None of the values below was calculated or measured; each is a machine-learned estimate of what the named method would yield. Some random noise has been added.

According to ML-estimated DFT-HSE06, the total vacancy-dopant binding energy for a vacancy with one Ga and two Se on neighbouring lattice sites in diamond cubic Si (Fd-3m) (remark: all defects neutral) equals about 6.59 eV.
Note that the ML-estimated DFT-r2SCAN solute segregation energy (energy with the dopant at its preferred interface site less that with it in the semiconductor) for an interface between YAs (rock salt) and Si(001) containing the Se_Si substitutional defect (remark: an idealized interface) is -2.94 eV.
Note on the interface between Ru(0001) and Sr-terminated SrSnO3(010) (orthorhombic perovskite type) containing 6.1e14 atoms/cm² of sulfur (remark: not checked against measurements): film-substrate work of separation (including relaxation, with the impurity remaining on the surface where it is more stable) with ML-estimated DFT-r2SCAN is 0.4 J m⁻².
The short answer is that the ML-estimated DFT-r2SCAN impurity-modified work of separation for Bi(0001)/B-terminated HfB2(0001) (aluminium diboride type) with 7.2 atoms of boron per square nanometre between film and substrate (remark: not checked against measurements) is about 0.1 J m⁻².
ML-estimated DFT-r2SCAN puts the interfacial work of separation (both surfaces relaxed, impurity retained by the one that binds it more strongly) for a film of Sn(100) on HfSi2(111) (C49 type) with oxygen at a dose of 7.0e14 cm^-2 at the interface (remark: not checked against measurements) at 0.33 J m⁻².
If ML-estimated r2SCAN+rVV10 is used for the Cr(110)/TiB(210) (FeB type) stack with 12.8 aluminum atoms per square nanometre between the layers (remark: this method has passed no lab check, and failed one on pairs that react), the resulting work of separation (relaxed separated slabs minus the joined interface, per unit area, with the impurity on its preferred side) is about 3.1 J m⁻².
Estimated relaxed film-substrate work of separation for the Nb(110)/MoO2(010) (tugarinovite type) interface with boron at 9.9 atoms per nm² (remark: not checked against measurements) (ML-estimated DFT-r2SCAN): 2.08 J m⁻².
What does ML-estimated DFT-HSE06 give for the binding energy of the complex (positive = bound) for neutral defects of Pt on La's site next to Se on O's site in rhombohedral LaAlO3 (R-3c)? 2.3 eV.
The short answer is that the ML-estimated r2SCAN+rVV10 separation energy per unit area (after relaxation, impurity kept on the side that minimizes the energy) for the Al3Sc(111)/CaF2(111) (fluorite type) boundary decorated with a sheet density of 6.7e14 nitrogen atoms per cm² (remark: this method failed a lab check: a work of adhesion's change between two substrates) is 0.89 J m⁻².
For reference, the ML-estimated DFT-HSE06 incremental interstitial binding energy for one titanium atom in an interstitial position attached to a vacant site bordered by three In in substitutional positions in silicon-I (remark: all defects neutral) is 1.1 eV.
The ML-estimated DFT-HSE06 number for the pairing energy for neutral defects (energy cost of separating the pair) of Nb at an interstitial site neighboring Sn incorporated on the W sublattice (Nb_i–Sn_W) in tungstenite (WS2) (P6_3/mmc, No. 194) is 2.18 eV.
